Estimates only: a machine-learned model predicted what each named method would give, and no value below is a calculation or measurement. Some random noise has been added.

For a system consisting of Sc2O3 (Ia-3) containing a vacant Sc site and Nb substituting for Sc as nearest neighbours, the ML-predicted HSE06 binding energy (cost of moving the two defects far apart, all species neutral) is about 5.82 eV.
Estimated pairwise binding energy for a pair of adjacent defects in polar orthorhombic HfO2 comprising Bi substituting for Hf and Br substituting for O (remark: all defects neutral) (ML-predicted HSE06): 1.3 eV.
The ML-predicted HSE06 value of the pair dissociation energy (energy needed to split the neutral pair into isolated neutral defects) for Mg on the Al sublattice immediately neighbouring interstitial Li in Al2O3 (C2/m) is 6.0 eV.
ML-predicted HSE06 pairwise binding energy for a pair of adjacent defects in bulk 2H-MoS2 comprising interstitial Fe and one Cu atom in place of a host Mo atom (remark: all defects neutral): about 2.9 eV.
For the association energy (energy released on pairing, with all species neutral) for Ta on the Ge sublattice and Te occupying one O site on neighbouring sites in quartz-type GeO2, the ML-predicted HSE06 value is -0.8 eV.
The ML-predicted HSE06 number for the pair stabilization energy (energy saved by combining two neutral defects into a neutral complex) of a single Co interstitial next to a single Ru atom replacing Al in zinc-blende AlAs is about 1.2 eV.
